Machine-learning estimates, not calculations

HfRu (100) [Pm-3m]/V3Ge (110) [Pm-3n] interface by ML-predicted r²SCAN+rVV10 -> work of separation 5.38 J/m²